Machine-learning estimates, not calculations

Formula	Method	Remark	Result
Pm-3m ZrIr3(100) on P212121 As2O5(100)	surrogate r²SCAN+rVV10	this method failed a lab check: work of separation	interface separation energy 3.15 J m-2
film of tetragonal TaO2(100) on orthorhombic Ag3PS4(010)	surrogate r²SCAN+rVV10	this method failed a lab check: work of separation	interface separation energy 0.54 J m-2
film of cubic AlSb(110) on cubic GaN(100)	surrogate r²SCAN+rVV10	-	interface separation energy 2.7 J m-2
film of cubic PtSn2(111) on cubic Ir(100)	surrogate r²SCAN+rVV10	-	interface separation energy 3.05 J m-2
film of rhombohedral CuGaO2(11-20) on scheelite-type CaWO4(112)	surrogate r²SCAN+rVV10	-	interface separation energy 0.98 J m-2
film of rhombohedral CaMgC2O6(10-14) on rhombohedral NaNO3(10-14)	surrogate r²SCAN+rVV10	-	interface separation energy 0.9 J m-2
film of cubic La(111) on hexagonal NbN(10-10)	surrogate r²SCAN+rVV10	-	interface separation energy 2.96 J m-2
P-3m1 NiTe2(0001) on P63/mmc CrSb(10-10)	surrogate r²SCAN+rVV10	-	interface separation energy 0.68 J m-2
film of tetragonal W2B(101) on hexagonal Ru7B3(11-20)	surrogate r²SCAN+rVV10	-	interface separation energy 6.27 J m-2
film of cubic Mo3Ge(100) on tetragonal CuAlS2(103)	surrogate r²SCAN+rVV10	this method failed a lab check: work of separation	interface separation energy 2.27 J m-2
Ta(110)–VSi-terminated V3Si(001) interface	surrogate r²SCAN+rVV10	this method has passed no lab check, and failed one on pairs that react	work of interfacial separation per unit area 4.9 J m-2
Im-3m W(111) on R-3m B6O(10-11)	surrogate r²SCAN+rVV10	this method failed a lab check: work of separation	interface separation energy 3.56 J m-2
film of cubic TiN(100) on β-ThCl4(001)	surrogate r²SCAN+rVV10	this method failed a lab check: work of separation	interface separation energy 0.66 J m-2
film of tetragonal ZrSiS(001) on cubic Mo3Si(100)	surrogate r²SCAN+rVV10	-	interface separation energy 1.98 J m-2
Pnma CoB(110) on Fd-3m MgAl2O4(110)	surrogate r²SCAN+rVV10	this method failed a lab check: work of separation	interface separation energy 1.54 J m-2
P6/mmm YCo5(11-21) on Pmmn TaNi3(010)	surrogate r²SCAN+rVV10	-	interface separation energy 4.77 J m-2
film of orthorhombic Ca2Si(100) on trigonal Ho2O2Se(0001)	surrogate r²SCAN+rVV10	-	interface separation energy 0.82 J m-2
film of cubic MgPd(110) on cubic BaF2(111)	surrogate r²SCAN+rVV10	this method failed a lab check: work of separation	interface separation energy 0.52 J m-2
film of cubic ScAs(100) on tetragonal Zr5Te4(110)	surrogate r²SCAN+rVV10	-	interface separation energy 1.05 J m-2
film of trigonal Ta2C(10-10) on trigonal BaMg2As2(0001)	surrogate r²SCAN+rVV10	this method failed a lab check: work of separation	interface separation energy 2.44 J m-2
film of face-centered cubic Pt(111) on monoclinic As2S3(010)	surrogate r²SCAN+rVV10	this method failed a lab check: work of separation	interface separation energy 1.26 J m-2
film of α-W(110) on trigonal Ge2As2Te5(0001)	surrogate r²SCAN+rVV10	this method failed a lab check: work of separation	interface separation energy 2.01 J m-2
film of hexagonal TaB2(10-12) on trigonal Ge2Sb2Te5(0001)	surrogate r²SCAN+rVV10	this method failed a lab check: work of separation	interface separation energy 1.64 J m-2
film of tetragonal CoGa3(111) on rhombohedral Ga2O3(0001)	surrogate r²SCAN+rVV10	this method failed a lab check: work of separation	interface separation energy 1.72 J m-2